Surrogate-model predictions

When a chlorine atom occupying a carbon lattice site neighboring a nickel atom occupying a silicon lattice site (Cl_C–Ni_Si) in 4H-silicon carbide (P6_3mc) is calculated with ML-estimated hybrid DFT (HSE06), the E_b (Cl_C^+3 + Ni_Si^-1 → (Cl_C-Ni_Si)^+2, energy cost of separating the pair) is 2.46 eV.